Within ML-r²SCAN, F2PtZn3 (#160) is found to have an estimated electronic band gap of 0.00 eV.
monoclinic NbSe3 (001)/orthorhombic AlInN2 (010) [wurtzite (10-10)] was studied in ML-r²SCAN+rVV10 with HSE06 band edges (remark: this method failed a lab check), where its Schottky barrier height for electrons equals 0.87 eV.
Within ML-r²SCAN, the (001) facet of SnRb2Te2S (#2) is found to have an E_vac − E_VBM of 4.86 eV.
Within ML-r²SCAN, MoV2N3 (#187) is found to have a plasma energy ħω_p of 4.01 eV.
a-Se0.64Te0.23Sb0.08Ta0.05 was studied in ML-r²SCAN+D3 (remark: a learned potential made the glass), where its formation energy per atom (ΔEf) equals -0.04 eV atom⁻¹.
Within an ML model of a dielectric-dependent hybrid + spin-orbit coupling, β-(Al0.125Ga0.875)2O3/β-Al0.25In0.5Ga1.25O3, (010) orientation, at the in-plane lattice constant of β-AlGaO3 (remark: this method failed a lab check) is found to have a valence band offset Ev(β-Al0.25Ga1.75O3) − Ev(β-Al0.25In0.5Ga1.25O3) of -0.18 eV.
Within ML-r²SCAN+rVV10 with HSE06 band edges, cubic PbSe (100) deposited on tetragonal Bi2OS2 (001), fit 2 is found to have a valence band offset Ev(PbSe) − Ev(Bi2OS2) of 0.98 eV.
Fe2RbSe3 (#63) was studied in ML-HSE, where its high-frequency dielectric constant equals 5.98.